Estimates for ideal, clean interfaces

According to ML-estimated r²SCAN+rVV10, tetragonal MgSiAs2(001) grown on tetragonal PbTiO3(210) has a work of separation (WoS) of 1.3 J m⁻².

At the ML-estimated r²SCAN+rVV10 level, CsCl-type NdZn(110) grown on rhombohedral ZnTiO3(0001) (remark: this method failed a lab check: work of separation) shows a work of separation (WoS) of 1.9 J m⁻².

At the ML-estimated r²SCAN+rVV10 level, Re(0001) on Mo-ended Mo2B(001) (remark: this method has passed no lab check, and failed one on pairs that react) shows an interfacial cleavage energy of 5.8 J m⁻².

At the ML-estimated r²SCAN+rVV10 level, cubic InP(110) grown on monoclinic HfS3(001) shows a work of separation (WoS) of 0.2 J m⁻².